# A fitted model's guesses (not first-principles results)

We ran ML-r²SCAN on the α-magnesium arsenide (111) surface and found that its predicted gap at face is 1.62 eV.
We ran ML-r²SCAN+rVV10 on the K$_3$RbGe$_2$F$_{12}$ (110) surface [Pbcn] and found that its predicted gap at face is 6.51 eV.
When the Ca$_2$AlGaSnP$_2$ (10$\bar{1}$) surface [P1] is calculated with ML-r²SCAN+rVV10, the predicted gap at face is 0.57 eV.
We ran ML-r²SCAN+rVV10 on the BaCaBeP$_2$ (100) surface [Cmc2$_1$] and found that its predicted gap at face is 0.83 eV.
We ran ML-r²SCAN on the (110) surface of KGa(SO4)2 [C2/m] and found that its predicted gap at face is 4.82 eV.
When the (01-11) surface of TiO2 [P3121] is calculated with ML-r²SCAN, the predicted gap at face is 3.70 eV.
When the Ca$_4$Ta$_2$O$_9$ (001) surface [P2$_1$/c] is calculated with ML-r²SCAN, the predicted gap at face is 3.71 eV.
When the BiYAl$_2$O$_6$ (110) surface [C2/c] is calculated with ML-r²SCAN, the predicted gap at face is 3.46 eV.
We ran ML-r²SCAN on the LuV$_3$O$_9$ (001) surface [C2/c] and found that its predicted gap at face is 2.79 eV.
When the Ta$_2$RuPdGe$_2$ (101) surface [I$\bar{4}$2d] is calculated with ML-r²SCAN, the predicted gap at face is 0.00 eV.
When the SrAl$_2$O$_6$ (11$\bar{2}$0) surface [P$\bar{3}$1m] is calculated with ML-r²SCAN, the predicted gap at face is 2.60 eV.
We ran ML-r²SCAN on the Ag$_2$AsBS$_4$ (010) surface [Pmn2$_1$] and found that its predicted gap at face is 1.26 eV.
When the BaCu$_4$O$_5$ (310) surface [P4/m] is calculated with ML-r²SCAN+rVV10, the predicted gap at face is 0.23 eV.
When the (110) surface of Rb2SiF6 [Fm-3m] is calculated with ML-r²SCAN, the predicted gap at face is 7.37 eV.
When the (20-25) surface of HScO2 [R-3m] is calculated with ML-r²SCAN, the predicted gap at face is 4.61 eV.
We ran ML-r²SCAN on the Mg$_3$Ge$_6$O$_{11}$ (0001) surface [P$\bar{3}$m1] and found that its predicted gap at face is 2.37 eV.
We ran ML-r²SCAN on the Na$_4$OCl$_2$ (001) surface [I4/mmm] and found that its predicted gap at face is 2.79 eV.
We ran ML-r²SCAN+rVV10 on the CaCdTe$_2$ (100) surface [Pna2$_1$] and found that its predicted gap at face is 2.12 eV.
We ran ML-r²SCAN on the Ba$_3$Ta$_6$Si$_4$O$_{26}$ (10$\bar{1}$0) surface [P$\bar{6}$2m] and found that its predicted gap at face is 2.23 eV.
When the Rb$_2$SnCr$_2$O$_8$ (0001) surface [R$\bar{3}$m] is calculated with ML-r²SCAN, the predicted gap at face is 1.52 eV.
When the ordered Hf$_{0.5}$Ti$_{0.5}$O$_2$ (012) surface [P$\bar{1}$] is calculated with ML-r²SCAN, the predicted gap at face is 3.42 eV.
We ran ML-r²SCAN+rVV10 on the cesium titanium(IV) bromide (111) surface [Fm$\bar{3}$m] and found that its predicted gap at face is 1.83 eV.
When the InCrNbO$_7$ (010) surface [Pca2$_1$] is calculated with ML-r²SCAN, the predicted gap at face is 1.79 eV.
We ran ML-r²SCAN on the CeCuW$_2$O$_8$ (001) surface [P$\bar{1}$] and found that its predicted gap at face is 0.76 eV.